Estimated by a model fitted to DFT

ZrSiO4 in I41/amd, nearest-neighbour pair of F at an interstitial site and the Fe interstitial; ML-estimated HSE06 (remark: shallow levels aren't counted); transition level above valence band (+3/+2) 0.39 eV
4H-SiC, nearest-neighbour pair of a single As atom replacing Si and an interstitial Si atom; ML-estimated HSE06 (remark: shallow levels aren't counted); 0/-1 ionization level above the VBM 2.52 eV
rock-salt MgO, Te on the O sublattice paired with the Te-on-O substitution at nearest-neighbour distance; ML-estimated HSE06 (remark: shallow levels aren't counted); +2/+1 ionization level above the VBM 2.06 eV
2H-WSe2 in P63/mmc, F on Se's site next to Ga on Se's site; ML-HSE06 (remark: shallow levels aren't counted); -1/-2 level relative to the VBM 1.42 eV
beta-Si3N4, one Ga atom in place of a host Si atom paired with As on the N sublattice at nearest-neighbour distance; estimated HSE06 (remark: shallow levels aren't counted); +3/+2 charge-state transition energy above the VBM 0.23 eV
α-Al2O3 in R-3c, Ba_Al-N_O pair; ML-HSE06 (remark: shallow levels aren't counted); thermodynamic -1/-2 level above the valence band 4.3 eV
β-Ga2O3, interstitial Fe next to interstitial Ni; estimated HSE06 (remark: shallow levels aren't counted); +2/+1 charge-state transition energy above the VBM 2.93 eV
wurtzite GaN in P63mc, As on N's site next to La on Ga's site; ML-predicted HSE06 (remark: shallow levels aren't counted); transition level above valence band (+1/0) 0.77 eV
wurtzite ZnO in P63mc, complex of substitutional bromine on the oxygen sublattice and interstitial nickel; estimated HSE06 (remark: shallow levels aren't counted); position of the +3/+2 level above the VBM 0.42 eV
bulk hexagonal BN, complex of a lithium atom occupying a boron site and sulfur replacing a nitrogen atom; ML-estimated HSE06 (remark: shallow levels aren't counted); 0/-1 charge-state transition energy above the VBM 1.9 eV
rutile SnO2, N_i interstitial beside an extra, interstitial N atom; estimated HSE06 (remark: shallow levels aren't counted); +2/+1 thermodynamic level (from VBM) 1.66 eV
diamond cubic Si in Fd-3m, complex of the Si vacancy and an extra, interstitial N atom; ML-HSE06 (remark: shallow levels aren't counted); location of ε(0/-1) above the valence band edge 0.78 eV
quartz-type GeO2, Ga_Ge substitutional defect as a nearest neighbour of As on the O sublattice; estimated HSE06 (remark: shallow levels aren't counted); +2/+1 charge-state transition energy above the VBM 2.22 eV
wurtzite AlN, Cl on the N sublattice next to S occupying one N site; estimated HSE06 (remark: shallow levels aren't counted); transition level above valence band (+3/+2) 4.2 eV
Hf0.5Zr0.5O2 in hafnia's polar orthorhombic form, with Hf and Zr in alternate (001) planes, As_Hf-Mg_Hf complex; ML-estimated HSE06 (remark: shallow levels aren't counted); (-3/-5) level measured from the valence band maximum 5.06 eV
α-quartz SiO2, Ge_Si-P_O pair; surrogate HSE06 (remark: shallow levels aren't counted); thermodynamic +4/+3 level above the valence band 0.08 eV